Neural-network predictions.

Zr in Al at 700 K was studied in ML-r²SCAN, where its grain-boundary segregation free energy ΔG_seg equals -0.43 eV. Within ML-r²SCAN, Ti solute in Co at 750 K is found to have a grain-boundary segregation free energy ΔG_seg of -0.35 eV. Within ML-r²SCAN, Pt solute in Co at 850 K is found to have a grain-boundary segregation free energy ΔG_seg of -0.30 eV. Al in Rh at 900 K was studied in ML-r²SCAN, where its grain-boundary segregation free energy ΔG_seg equals -0.16 eV. Within ML-r²SCAN, I in Au at 850 K is found to have a grain-boundary segregation free energy ΔG_seg of -0.65 eV. Tc solute in Pt at 500 K was studied in ML-r²SCAN, where its grain-boundary segregation free energy ΔG_seg equals 0.01 eV. H solute in Cu at 500 K was studied in ML-r²SCAN, where its grain-boundary segregation free energy ΔG_seg equals -0.22 eV. C solute in Ni at 700 K was studied in ML-r²SCAN, where its grain-boundary segregation free energy ΔG_seg equals -0.80 eV.